Source of all values: a machine-learned model estimating the named method's output, not calculations or measurements. Some random noise has been added.

We consider the Ta_B–Bi_N pair in BN (#216), for which the ML-HSE06 binding energy (positive if they attract) (between neutral defects) is -1.4 eV.
[ML-HSE06] The binding energy for neutral defects (positive means attraction) for the Co_Si–As_Ge complex in zinc blende GeSi (ordered alloy phase) is 1.7 eV.
Note on an interface holding 5.5e14 atoms/cm² of Al between CuAu(101) and TaB(111) (CrB type) (remark: this method has passed no lab check, and failed one on pairs that react): film-substrate work of separation (including relaxation, with the impurity remaining on the surface where it is more stable) with ML-r2SCAN+rVV10 is 2.90 J/m^2.
Our ML-r²SCAN estimate of the relaxed separation energy per unit area for the interface between Ni(111) and ZrO2(111) (baddeleyite structure) containing S impurities at 9.1e14 cm⁻² (remark: not checked against measurements) is 0.1 J/m^2.
Density functional theory with ML-HSE06 puts the binding energy (energy cost of separating the pair) for neutral pair from neutral constituents for O-site H neighboring a Fe interstitial (H<sub>O</sub>–Fe<sub>i</sub>) in ceria (CeO<sub>2</sub>) at about 2.2 eV.
Going by ML-r²SCAN, the work of separation (relaxed separated slabs minus the joined interface, per unit area, with the impurity on its preferred side) for Sb(0001) in contact with NiSi(011) (MnP type) across an interface containing B at 2.17 monolayer coverage (remark: not checked against measurements) should be 0.42 J/m^2.
In ML-HSE06, the association energy (energy released on pairing) for neutral pair from neutral constituents associated with Wᵢ–Sr_B in BN (boron nitride) (F4̄3m, no. 216) is 5.6 eV.
Entry for the Sc<sub>i</sub>-F<sub>i</sub> complex in zinc-blende SiGe (F-43m, no. 216, an ordered alloy): ML-HSE06 pairing energy (neutral pair from neutral constituents, energy released on pairing) = 1.1 eV.
For an interface holding 6.9 F atoms per square nanometre between TiAl(101) and HfO2(-111) (baddeleyite structure) (remark: not checked against measurements), we find the ML-r²SCAN relaxed work of adhesion to be 0.7 J/m^2.
With exchange and correlation described by ML-HSE06, the association energy for neutral defects (> 0 is attractive) for a defect pair of As on the La site and Br on the O site in hexagonal La2O3 is -0.4 eV.
Entry for Br replacing O neighboring Br replacing O (Br_O–Br_O) in ZnO: ML-HSE06 complex binding energy (> 0 is attractive) for neutral defects = about -0.69 eV.
We consider a vacancy with one As and one Ga on neighbouring lattice sites in diamond cubic Si (Fd-3m) (remark: all defects neutral), for which the ML-HSE06 overall binding energy is 3.2 eV.
Modelling the Na–F complex (Na$_{Si}$–F$_{i}$) in zincblende SiGe (ordered alloy structure) with ML-HSE06, one finds that the pairing energy for neutral defects (energy cost of separating the pair) is 1.7 eV.
